Compound & Space group & Case & Functional & Remark & Result \\
\hline
NbCoRuSn & F-43m & Nb vacancy & ML-HSE06 & further charges may be stable & transition level above valence band (0/-1) 0.3 eV \\
ZrGe on an AlGaSb$_{2}$(110) substrate & - & - & ML-r2SCAN with HSE06 band edges & this method failed a lab check & electron barrier 0.4 eV \\
CrCs$_{4}$Se$_{4}$ (101) surface & P4$_{2}$/nmc & - & ML-r2SCAN+rVV10 & - & surface energy 0.3 J/m2 \\
GaSiTe & P-3m1 & temperature: 300 & ML-r2SCAN+D4 & - & mean lattice thermal conductivity with one isotope of each element at 300 K by the Boltzmann equation in r2SCAN 26 W/(m K) \\
Sc2Ga3N5 & Cc & - & ML-r²SCAN & - & formation energy -1.1 eV/atom \\
amorphous Ge60Ti36Y4 oxynitride with 33% N & - & - & ML-HSE06 & a learned potential made the glass & estimated gap with tail states 3.2 eV \\
hexagonal C(0001) deposited on trigonal Nd$_{2}$O$_{2}$Se(0001) & - & - & ML-r2SCAN+rVV10 & this method failed a lab check & work of separation 0.4 J/m² \\
In$_{0.5625}$Al$_{0.3125}$Ga$_{0.125}$P/In$_{0.75}$Al$_{0.25}$P grown on InP(001) & - & - & ML-HSE06 + SOC & this method failed a lab check & electron barrier from the first layer into the second -0.1 eV \\
AlAu$_{2}$AgSr (112) surface & I$\bar{4}$m2 & - & ML-PBEsol & - & surface energy 0.9 J/m2 \\
Sb4Mo5WO28 & P21/m & - & ML-G0W0 with spin-orbit coupling & - & estimated band gap 3.7 eV \\
CaSi$_{2}$Ag$_{6}$Rh$_{9}$W$_{3}$ (201) surface & P$\bar{4}$ & - & ML-RPBE & - & adsorption energy of Cl by RPBE -1.6 eV \\
Sc$_{6}$Nb$_{2}$Cu$_{3}$Ge$_{3}$Mo$_{2}$ (10$\bar{1}$0) surface & P6$_{3}$/mcm & - & ML-r²SCAN & - & surface energy 1.7 J/m2 \\